Sr3Be2Ga3Bi3O17 (Cmm2), neutral O vacancy, O-rich by ML-r2SCAN+U → ΔEf 0.87 eV
Pt2Zr4N (Fd-3m) by ML-r2SCAN+rVV10 → bulk elastic modulus 189 GPa
Co6MnMo (Pmm2), (010) facet by ML-r²SCAN → work function 4.51 eV
film of Mg2La on Si(110), with S segregated at the interface by ML-r2SCAN with HSE06 band edges (remark: this method failed a lab check) → Ec − EF at the interface 0.44 eV